{"formula": "Cr (elemental chromium)", "sg": "Im-3m, no. 229", "case": "dilute-limit Mo incorporation", "xc": "ML-DFT (r2SCAN)", "E_sol relative to the pure solute element [eV]": 0.59}